Approximate values from a learned model for possibly hypothetical materials (not calculations):

When a P-for-Si substitution (P$_\text{Si}$) in BaCa$_3$Si$_2$ [Pmc2$_1$] (in the growth that favours it most) is calculated with ML-r2SCAN with HSE06 band edges (remark: further charges may be stable), the formation energy (charge 0, Fermi level at VBM) is 0.29 eV.
We ran ML-r2SCAN with HSE06 band edges on Sb on Sn's site in Ga4SnO7 [Pmn21] (in the growth that favours it most) (remark: further charges may be stable) and found that its formation energy (charge 0, Fermi level at VBM) is 1.70 eV.
We ran ML-r2SCAN+rVV10 with HSE06 band edges on Ba on Zn's site in Ba2ZnBiP [P21/m] (in the growth that favours it most) (remark: further charges may be stable) and found that its formation energy (charge 0, Fermi level at VBM) is 1.89 eV.
We ran ML-r2SCAN with HSE06 band edges on a Se self-interstitial (Se$_\text{i}$) in KGa$_{14}$CuSi$_7$Se$_8$ [P$\bar{1}$] (in the growth that favours it most) (remark: further charges may be stable) and found that its formation energy (charge 0, Fermi level at VBM) is 2.33 eV.
When a vacant Sb site (Va$_\text{Sb}$) in Sb$_2$TeS$_2$ [R3m] (in the growth that favours it most) is calculated with ML-r2SCAN+rVV10 with HSE06 band edges (remark: further charges may be stable), the formation energy (charge 0, Fermi level at VBM) is 1.08 eV.
We ran ML-r2SCAN with HSE06 band edges on a S antisite on the Rh site (S$_\text{Rh}$) in K$_4$Rh$_3$IrS$_8$ [R$\bar{3}$m] (in the growth that favours it most) (remark: further charges may be stable) and found that its formation energy (charge 0, Fermi level at VBM) is 2.19 eV.
We ran ML-r2SCAN with HSE06 band edges on Ga on Ti's site in Tb4Ti4Se3SO10 [P4/mnc] (in the growth that favours it most) (remark: further charges may be stable) and found that its formation energy (charge 0, Fermi level at VBM) is 1.20 eV.
When a Sn antisite on the S site (Sn$_\text{S}$) in CaSnS$_3$ [Pnma] (in the growth that favours it most) is calculated with ML-r2SCAN+rVV10 with HSE06 band edges (remark: further charges may be stable), the formation energy (charge 0, Fermi level at VBM) is 2.62 eV.
We ran ML-r2SCAN with HSE06 band edges on Si on As's site in ZnSiAs2 [I-42d] (in the growth that favours it most) (remark: further charges may be stable) and found that its formation energy (charge 0, Fermi level at VBM) is 1.19 eV.
When a N-for-S substitution (N$_\text{S}$) in Hg$_3$CdS$_4$ [Pmn2$_1$] (in the growth that favours it most) is calculated with ML-r2SCAN+rVV10 with HSE06 band edges (remark: further charges may be stable), the formation energy (charge 0, Fermi level at VBM) is 4.06 eV.
When a Sr antisite on the Ca site (Sr$_\text{Ca}$) in tetragonal Sr$_2$CaWO$_6$ (in the growth that favours it most) is calculated with ML-r2SCAN with HSE06 band edges (remark: further charges may be stable), the formation energy (charge 0, Fermi level at VBM) is 0.66 eV.
When a Fe-for-Cu substitution (Fe$_\text{Cu}$) in SrCu$_2$GeS$_4$ [P3$_2$21] (in the growth that favours it most) is calculated with ML-r2SCAN with HSE06 band edges (remark: further charges may be stable), the formation energy (charge 0, Fermi level at VBM) is 0.78 eV.
When a N-for-S substitution (N$_\text{S}$) in BiInS$_3$ [Pnma] (in the growth that favours it most) is calculated with ML-r2SCAN+rVV10 with HSE06 band edges (remark: further charges may be stable), the formation energy (charge 0, Fermi level at VBM) is 3.12 eV.
We ran ML-r2SCAN with HSE06 band edges on N on Bi's site in TiTaVCo3Sn2Bi [Cm] (in the growth that favours it most) (remark: further charges may be stable) and found that its formation energy (charge 0, Fermi level at VBM) is 5.94 eV.
We ran ML-r2SCAN+rVV10 with HSE06 band edges on a C-for-Te substitution (C$_\text{Te}$) in gallium germanium telluride [R$\bar{3}$m] (in the growth that favours it most) (remark: further charges may be stable) and found that its formation energy (charge 0, Fermi level at VBM) is 2.86 eV.
When a Sn-for-Te substitution (Sn$_\text{Te}$) in chalcopyrite silver aluminium telluride (in the growth that favours it most) is calculated with ML-r2SCAN+rVV10 with HSE06 band edges (remark: further charges may be stable), the formation energy (charge 0, Fermi level at VBM) is 1.73 eV.